Formula; Symmetry; Functional; E_coh [eV/atom]
MgCo₅Cu₇; Imm2, #44; ML-DFT-r2SCAN; 4.0